crystal  symmetry  case  method  remark  result
Sr$_4$Ge$_4$PtO$_{14}$  Pbcn  $\mathrm{Pt_{i}}$ migration, ion charge: 2, path: the easiest  ML-r²SCAN on a learned potential's paths  -  migration energy 0.98 eV
glassy Ga$_{0.07}$Ge$_{0.42}$Si$_{0.2}$Se$_{0.31}$  -  -  an ML model of a learned potential  -  dens. 4.38 g/cm³
monolayer GaS on Sc(0001)  -  -  ML-r²SCAN+rVV10  -  unrelaxed work of separation W$_{sep}$ 5.98 J/m2
Ba$_2$PdO$_3$  Immm  potassium at the barium position  an ML model of the study of a defect (r²SCAN, against HSE06's band edges)  further charges may be stable  defect formation energy for a midgap Fermi level, minimized over the allowed atomic chemical potentials 0.09 eV